Task: estimate the ML model of a dielectric-dependent hybrid with spin–orbit coupling result for β-Ga2O3/β-Al1.25Ga0.75O3 on β-Al0.5Ga1.5O3(−201) (remark: this method failed a lab check).
Answer: electron barrier from the first layer into the second 1.06 eV

Task: estimate the ML-r²SCAN+rVV10 result for a neutral K vacancy in FrCsK2Sb2 (Amm2) (K-rich).
Answer: formation energy 1.32 eV

Task: estimate the ML-DFT-HSE06 result for the (11-24) surface plane of RbKCeCl6 (P-31c) (from the bulk band edges).
Answer: ionization potential 8.24 eV

Q: What does ML-r²SCAN+rVV10 with HSE06 band edges give for F-43m ZnSe(100) on P-3m1 Sm2O2S(0001) (remark: 4f levels left out)?
A: The valence offset (film less substrate) is 0.81 eV.

Task: estimate the ML-DFT-r2SCAN result for silver tetrachloropalladate (Cmce).
Answer: shear modulus 7.4 GPa

Task: estimate the ML-r²SCAN+rVV10 result for Cd2InS3 (Fdd2).
Answer: static dielectric constant 10.1

Task: estimate the ML-DFT-r2SCAN result for Sr3RuGe (Pnma).
Answer: bulk modulus 33.5 GPa

Q: What does ML-DFT-r2SCAN give for CoPd2Au4Zn5 (P-62m)?
A: The bulk modulus is 142 GPa.

Task: estimate the ML-r²SCAN+rVV10 result for cubic La (100)/hexagonal Os (10-10) (remark: this method failed a lab check).
Answer: work of separation 3.88 J/m²

Q: What does ML-DFT-r2SCAN give for CaMgPtGa (C2/m)?
A: The formation energy is -0.78 eV per atom.

Q: What does ML-DFT-r2SCAN give for amorphous Sc48Sb37Al15 oxide (remark: a learned potential made the glass)?
A: The estimated gap with tail states is 3.35 eV.

Q: What does ML-DFT-r2SCAN give for La3HfCa8 (R3m)?
A: The plasma frequency is 1.40 eV.

Q: What does ML-DFT-r2SCAN give for diamond (110) covered by Mo3Si?
A: The interface energy is 4.15 J/m².

Task: estimate the ML-r²SCAN+rVV10 result for amorphous Hf47Al28Zr15Ti10 oxide (remark: a learned potential made the glass).
Answer: density 6.91 g/cm³

Q: What does ML-r²SCAN+U give for Mg2ScLiO6 (R3) (evaluated at temperature T = 300 K)?
A: The isotopically pure lattice thermal conductivity is 8.3 W/(m K).

Q: What does an ML model of a dielectric-dependent hybrid with spin–orbit coupling give for a KTaO3/AgSbO3 heterostructure on Ba0.5Pb0.5TiO3(001) (remark: this method failed a lab check)?
A: The electron barrier from the first layer into the second is -2.09 eV.

Q: What does ML-r²SCAN+rVV10 give for Sn (100) deposited on LiGaO2 (100) (remark: this method failed a lab check)?
A: The work of separation is 1.17 J/m².

Task: estimate the ML-HSEsol result for RbCaIrH6 (F-43m).
Answer: electronic permittivity 3.39

Task: estimate the ML-r²SCAN+rVV10 result for Y(0001) on TiSi(110) (FeB structure) (remark: this method failed a lab check).
Answer: work of separation 2.68 J/m²

Q: What does ML-r²SCAN+rVV10 give for amorphous Ta72Zr20Y8 oxide (remark: a learned potential made the glass)?
A: The density is 7.17 g/cm³.

Q: What does ML-r²SCAN+rVV10 give for amorphous P6Se78Te16 (remark: a learned potential made the glass)?
A: The Young's modulus is 13.6 GPa.

Task: estimate the ML-r²SCAN with HSE06 band edges result for AlGaN2 (10-10) covered by PtCoO2 (remark: this method failed a lab check).
Answer: electron barrier 2.38 eV

Q: What does ML-DFT-r2SCAN give for the (0001) surface of CdHf2TaC2O2 (R-3m)?
A: The surface energy is 0.56 J/m².

Task: estimate the ML-r²SCAN+rVV10 result for Li3NbS4 (I41/amd).
Answer: hole mass 1.05 m_e

Q: What does ML-r²SCAN+rVV10 with HSE06 band edges give for Na(110) on Al2O3(11−20) (corundum structure)?
A: The electron barrier is 2.29 eV.

Task: estimate the ML-DFT-r2SCAN result for GaSb (100) covered by PtZn.
Answer: interface energy 0.58 J/m²

Task: estimate the ML-r²SCAN+rVV10 with HSE06 band edges result for Fm-3m Ar(100) on Fm-3m ZrO2(110).
Answer: valence offset (film less substrate) -4.90 eV

Q: What does ML-DFT-r2SCAN give for SrSc4Ga23Fe2Cu5 (P6/mmm)?
A: The bulk modulus is 90 GPa.

Q: What does ML-DFT-r2SCAN give for SrPdF6 (R-3m)?
A: The estimated band gap is 2.38 eV.

Task: estimate the ML-HSE06+D3 result for iron thiogallate (I-42m).
Answer: static dielectric constant 8.2

Task: estimate the ML-DFT-r2SCAN result for TiNbTe4 (P2/m).
Answer: formation energy -0.66 eV per atom

Q: What does ML-r²SCAN+rVV10 give for purple gold (P-3m1)?
A: The plasma frequency is 7.28 eV.